ML-r²SCAN+U gives NiCr2Ti3P6O24 (P1) a shear modulus of 51 GPa.

ML-r²SCAN+rVV10 with HSE06 band edges predicts that ZnTiO3(10−14) (ilmenite type) covered by Cu(111) has an electron barrier of 1.41 eV.

ML-DFT-HSE06 gives Ca5GeSe6 (C2/m) an electronic permittivity of 6.03.

ML-r²SCAN+rVV10 gives GaYCa2O (P4/mmm) a shear modulus of 59 GPa.

ML-r²SCAN+rVV10 predicts that Mg(0001) on VN(110) (rock salt structure) (remark: this method failed a lab check) has a work of separation of 2.46 J/m².

ML-r²SCAN+rVV10 predicts that 1L-MoTe2/VS2 has a unrelaxed work of separation of 0.35 J/m².

ML-DFT-r2SCAN predicts that Rh7PdGa8Ta22 (R3) has a plasma frequency of 2.03 eV.

ML-DFT-r2SCAN predicts that Rb3AsO4 (C2/c) (remark: without LO-TO splitting) has a top optical phonon of 815 cm-1.

ML-r²SCAN+rVV10 predicts that amorphous 39.6Al2O3-38.8MgO-17.3SiO2-4.3B2O3 (mol%) (remark: a learned potential made the glass) has a density of 2.92 g/cm³.

ML-r²SCAN with HSE06 band edges gives a film of Rh2P on AlN(0001) (remark: this method failed a lab check) an electron barrier of 2.23 eV.

an ML model of a learned potential predicts that amorphous Mg51As45Y4 oxynitride with 28% N has a density of 3.76 g/cm³.

ML-r²SCANh predicts that BiNi3Hf3Sr2Sb4 (I-43d) has a static permittivity of 27.2.

ML-r²SCAN+rVV10 predicts that SnAg2BaTe2S2(100) surface (C2) (from the bulk band edges) has an ionization energy of 4.63 eV.

ML-r²SCAN+rVV10 gives amorphous In74Ni17Ge5P4 oxide (remark: a learned potential made the glass) a density of 6.47 g/cm³.

ML-r²SCAN+rVV10 predicts that 1L-BiOCl/CuZn(110) has a unrelaxed work of separation of 0.29 J/m².

an ML model of a dielectric-dependent hybrid+SOC gives LaInO3/PbHf0.5Ge0.5O3 on BiScO3(001) (remark: this method failed a lab check) an electron barrier from the first layer into the second of -1.11 eV.

ML-r²SCAN+rVV10 gives the (001) surface of Li2MgSnSe4 (I-42m) (from the bulk band edges) an ionization energy of 5.31 eV.

ML-HSE06+SOC predicts that CdS0.75Te0.25/In0.6875Ga0.3125As on InAs(110) (remark: this method failed a lab check) has an electron barrier from the first layer into the second of -0.45 eV.

ML-r²SCAN+U gives V2NiO6 (C2/m) (remark: without LO-TO splitting) a top optical phonon of 946 cm-1.

ML-r²SCAN+rVV10 predicts that GeV2O4(110) surface (Fd-3m) has a surface energy of 1.69 J/m2.

ML-r²SCAN+rVV10 gives a-Si90C10 (2.618 g/cm3) (remark: a learned potential made the glass) a formation energy of 0.26 eV/atom.

ML-DFT-HSE06 predicts that a-As13Ge11Te59Si17 (remark: a learned potential made the glass) has an estimated gap without tail states of 1.49 eV.

ML-r²SCAN+rVV10 predicts that Cu2MgSi3O8(130) surface (C2/c) has a surface energy of 1.10 J/m2.

ML-r²SCAN+rVV10 gives the MgCl2(0001)/hexagonal GaN(10-10) interface, fit 2 (remark: this method failed a lab check) a work of separation of 0.27 J/m².

ML-HSE06+SOC gives the CdMgS (62.5% Cd)/SiSn (9.375% Sn) interface, pseudomorphic on Si(001) (remark: this method failed a lab check) an electron barrier from the first layer into the second of 0.05 eV.

ML-r²SCAN+rVV10 predicts that amorphous Ge13Ga8Se79 (remark: a learned potential made the glass) has a density of 4.29 g/cm³.

ML-DFT-r2SCAN predicts that HfCuTeO6 (P312) has an electronic permittivity by r2SCAN of 4.60.

ML-DFT-HSE06 predicts that SYNbO6 (P42nm) has an electronic permittivity of 3.92.

ML-DFT-r2SCAN predicts that Zr2Ag on diamond(111) has an interface energy of 2.10 J/m².

ML-DFT-r2SCAN gives a-Si0.71La0.22Al0.07O1.615N0.16 (remark: a learned potential made the glass) a formation energy of -2.92 eV/atom.

ML-r²SCAN+rVV10 with HSE06 band edges gives the Bi2GeO5(100)/InP(110) heterointerface a valence offset (film less substrate) of -2.13 eV.

ML-DFT-r2SCAN predicts that Pd2GaMn2 (P-3m1) has a shear modulus of 38.3 GPa.